Q: What does ML-r2SCAN+rVV10 with HSE06 band edges give for trigonal lanthanum oxide (01-11)/tetragonal copper gallium diselenide (101)?
A: The Ev(La₂O₃) - Ev(CuGaSe₂) is -1.84 eV.

Task: estimate the ML-r2SCAN+rVV10 with HSE06 band edges result for cubic barium stannate (100)/cubic MgSe₂(110), lattice match 2.
Answer: Ev(BaSnO₃) - Ev(MgSe₂) -2.02 eV